At the ML-r2SCAN level, CaPtAgGa2 (space group P4/nmm) shows a plasma frequency of 5.23 eV.
At the ML-r2SCAN level, NiRh4B4 (space group P42/n) shows a plasma frequency of 3.09 eV.